Rough figures, taken from calculations and perturbed at random.

For reference, the approximate HSE06 (Ansatz, unrelaxed) dopant segregation energy referenced to the bulk for the B-for-Si substitution at plane 3, site 3 (4-fold coordinated by Si) in a-Ti0.50Si0.50-on-Si contact sample 7 is -0.77 eV.
Method: approximate HSE06 with spin–orbit coupling; property: dopant segregation energy referenced to the bulk; structure: the Se impurity occupying Si site 9 in the amorphous Ti0.50Si0.50 contact film on Si (sample 10, neighbouring atoms: 5 Ti and 1 Si); value: -1.83 eV.
The dopant segregation energy referenced to the bulk for B_Si at film site 1 (coordinated by 4 Ti and 3 Si) of the a-Ti0.50(Si,Ge)0.50/Si0.5Ge0.5 contact (sample 4), according to approximate HSE06 with spin–orbit coupling, is about -0.7 eV.
Question: For the Sb-for-Si substitution at plane 4, site 1 (4-fold coordinated by Si) in a-Ti0.50Si0.50-on-Si contact sample 14, what is the dopant segregation energy referenced to the bulk in approximate r2SCAN (VASP, relaxed, spin orbit: False)? Answer: about -0.18 eV.
Using approximate r2SCAN (VASP, relaxed), we find that the dopant segregation energy referenced to the bulk for the P_Ge substitutional defect with 1 Ti, 1 Ge and 2 Si nearest neighbors at site 4 in plane 1 of Si0.5Ge0.5/a-Ti0.50(Si,Ge)0.50 interface sample 15 is about -0.95 eV.
This section concerns C in a void of the film (site 2, with no as neighbours) at a contact of amorphous Ti0.50Si0.50 on Si, sample 8, whose dopant segregation energy referenced to the bulk in approximate r2SCAN (VASP, relaxed) is about -0.24 eV.
Our approximate HSE06 with spin–orbit coupling estimate of the dopant segregation energy referenced to the bulk for the In-for-Si substitution at plane 3, site 1 (4-fold coordinated by Si) in a-Ti0.50Si0.50-on-Si contact sample 7 is about -1.05 eV.
For reference, the approximate HSE06 with spin–orbit coupling dopant segregation energy referenced to the bulk for the Sn impurity occupying Si site 1 in the amorphous Ti0.50Si0.50 contact film on Si (sample 7, neighbouring atoms: 3 Ti and 2 Si) is -0.56 eV.
